Properties predicted by machine learning.

film of monoclinic Bi2Se3O10(11-1) on cubic lead selenide (110) by ML-r²SCAN+rVV10 with HSE06 band edges => VBM of the film relative to the substrate -3.28 eV
(10-11)-oriented Ag3Co surface (R-3m) by ML-r2SCAN => work function 4.38 eV
ZrSiO4 (I41/amd), Sb on Zr's site by ML-r2SCAN (remark: further charges may be stable) => (+/0) thermodynamic transition level above the valence band edge 3.47 eV
copper dialuminide/aluminum nitride (10-10) contact by ML-r²SCAN with HSE06 band edges (remark: this method failed a lab check) => electron injection barrier 2.55 eV